Within ML-r2SCAN+U, Ba2MnHfO6 (Fm-3m) is found to have a m_h* of 2.28 m₀.

Within ML-r2SCAN, MoPt2Ir6 (R-3m) is found to have a free-carrier plasma frequency of 6.15 eV.

S2Ga (Pnma) was studied in ML-r2SCAN (remark: without LO-TO splitting), where its maximum zone-center phonon frequency (no LO-TO splitting) equals 462 cm^-1.

melt-quenched amorphous As–Se–S (9 at.% As, 26 at.% Se and 65 at.% S) was studied in ML-r2SCAN+D3 (remark: a learned potential made the glass), where its estimated bandgap without tail states equals 2.10 eV.